# Surrogate-model predictions

ML-r²SCAN+rVV10 with HSE06 band edges run on AcH2(111)/NiO(100) (remark: this method failed a lab check) finished: barrier height ΦBn = 2.29 eV
ML-r²SCAN+rVV10 with HSE06 band edges run on Fm-3m ScSe(100) on P4mm BaTiO3(110) (remark: this method failed a lab check) finished: barrier height ΦBn = 0.01 eV